Estimated by a model fitted to DFT

{"compound": "film of FeCo(110) on TaB2(0001)", "method": "ML-estimated r2SCAN+rVV10", "W_sep [J m-2]": 5.35}
{"compound": "film of Nb2B3(010) on KN3(100)", "method": "ML-estimated r2SCAN+rVV10", "remark": "this method failed a lab check: work of separation", "W_sep [J m-2]": 1.2}
{"compound": "film of Li(110) on Sm2O2S(01-11)", "method": "ML-estimated r2SCAN+rVV10", "remark": "this method failed a lab check: work of separation", "W_sep [J m-2]": 1.28}
{"compound": "film of Sb(0001) on SiGe(110)", "method": "ML-estimated r2SCAN+rVV10", "remark": "this method failed a lab check: work of separation", "W_sep [J m-2]": 0.86}
{"compound": "film of Ag2SiO3(011) on PtO2(110)", "method": "ML-estimated r2SCAN+rVV10", "W_sep [J m-2]": 1.16}
{"compound": "film of TiAl(110) on KYS2(0001)", "method": "ML-estimated r2SCAN+rVV10", "remark": "this method failed a lab check: work of separation", "W_sep [J m-2]": 0.27}
{"compound": "P4/nmm BaHI(001) on F-43m BeS(110)", "method": "ML-estimated r2SCAN+rVV10", "W_sep [J m-2]": 0.18}
{"compound": "Pm-3m MgAg(110) on P-3m1 Sc2C(01-11)", "method": "ML-estimated r2SCAN+rVV10", "W_sep [J m-2]": 1.69}
{"compound": "film of Cu2GeTe3(121) on CaGa4O7(100)", "method": "ML-estimated r2SCAN+rVV10", "remark": "this method failed a lab check: work of separation", "W_sep [J m-2]": 0.97}
{"compound": "film of Ir(100) on BiInO3(110)", "method": "ML-estimated r2SCAN+rVV10", "remark": "this method failed a lab check: work of separation", "W_sep [J m-2]": 1.45}
{"compound": "Pm-3m CuAu3(100) on P4/mbm Hf3Ge2(100)", "method": "ML-estimated r2SCAN+rVV10", "W_sep [J m-2]": 3.65}
{"compound": "Pm-3m ZrRu(110) on Pm-3m FeRh(110)", "method": "ML-estimated r2SCAN+rVV10", "W_sep [J m-2]": 3.91}
{"compound": "P63/mmc Be(0001) on Pm-3m HoRh(111)", "method": "ML-estimated r2SCAN+rVV10", "W_sep [J m-2]": 3.21}
{"compound": "Pd(001)/B-type pentoxide-structured Ta2O5(111) interface", "method": "ML-estimated r2SCAN+rVV10", "remark": "this method failed a lab check: a work of adhesion's change between two substrates", "W_sep [J m-2]": 1.11}
{"compound": "CoAl(110)/Li-terminated γ-LiAlO2-structured LiAlO2(101) interface", "method": "ML-estimated r2SCAN+rVV10", "remark": "this method failed a lab check: a work of adhesion's change between two substrates", "W_sep [J m-2]": 0.87}
{"compound": "film of YSe(100) on MgO(100)", "method": "ML-estimated r2SCAN+rVV10", "remark": "this method failed a lab check: work of separation", "W_sep [J m-2]": 0.4}
{"compound": "P42/n Hf3Ge(110) on Cmcm ZrGe2(010)", "method": "ML-estimated r2SCAN+rVV10", "W_sep [J m-2]": 4.55}
{"compound": "film of YB6(111) on Ba5Ta4O15(0001)", "method": "ML-estimated r2SCAN+rVV10", "remark": "this method failed a lab check: work of separation", "W_sep [J m-2]": 0.93}
{"compound": "Im-3m W(100) on Fm-3m Fe3Si(100)", "method": "ML-estimated r2SCAN+rVV10", "W_sep [J m-2]": 5.54}
{"compound": "film of PdTe(0001) on ThNi2(10-10)", "method": "ML-estimated r2SCAN+rVV10", "W_sep [J m-2]": 3.6}
{"compound": "film of Pd2Si(0001) on TaN(11-20) [P-6m2]", "method": "ML-estimated r2SCAN+rVV10", "W_sep [J m-2]": 3.28}
{"compound": "film of TiIr3(110) on YRh2(110)", "method": "ML-estimated r2SCAN+rVV10", "W_sep [J m-2]": 5.16}
{"compound": "P63mc PbI2(0001) on P63/mmc Al5C3N(0001)", "method": "ML-estimated r2SCAN+rVV10", "W_sep [J m-2]": 0.27}
{"compound": "film of PdCu3(100) on ZnSiN2(010)", "method": "ML-estimated r2SCAN+rVV10", "remark": "this method failed a lab check: work of separation", "W_sep [J m-2]": 2.2}
{"compound": "film of Rh2P(110) on Pd3B(010)", "method": "ML-estimated r2SCAN+rVV10", "W_sep [J m-2]": 2.62}
{"compound": "Pm-3m Sr3SnO(110) on Pnma ScAlO3(001)", "method": "ML-estimated r2SCAN+rVV10", "remark": "this method failed a lab check: work of separation", "W_sep [J m-2]": 0.96}
{"compound": "film of LaMg2(110) on CdSnAs2(110)", "method": "ML-estimated r2SCAN+rVV10", "remark": "this method failed a lab check: work of separation", "W_sep [J m-2]": 2.13}
{"compound": "film of LaMg3(111) on MoC(10-10)", "method": "ML-estimated r2SCAN+rVV10", "W_sep [J m-2]": 3.27}
{"compound": "film of Tc(10-11) on VRh3(110)", "method": "ML-estimated r2SCAN+rVV10", "W_sep [J m-2]": 5.27}
{"compound": "film of hexagonal Co(0001) on YH2(110)", "method": "ML-estimated r2SCAN+rVV10", "W_sep [J m-2]": 2.12}
{"compound": "film of CuTe(001) on MgSiAs2(110)", "method": "ML-estimated r2SCAN+rVV10", "remark": "this method failed a lab check: work of separation", "W_sep [J m-2]": 0.19}
{"compound": "film of NdPdBi(100) on SiO2(001) [I-42d]", "method": "ML-estimated r2SCAN+rVV10", "W_sep [J m-2]": 1.95}